Surrogate-model predictions

ML-r2SCAN+rVV10 run on Im-3m V(110) on Fm-3m SrCl2(111) (remark: this method failed a lab check: work of separation) finished: ideal work of separation = 0.7 J m⁻²
ML-r2SCAN+rVV10 run on Fd-3m LiGa(111) on F-43m ZnTe(111)B (remark: this method failed a lab check: work of separation) finished: ideal work of separation = 0.9 J m⁻²